Machine-learning estimates, not calculations

tetragonal TiAl(110) on a bcc Li(110) substrate by ML-estimated r2SCAN+rVV10 => work of separation 1.75 J/m²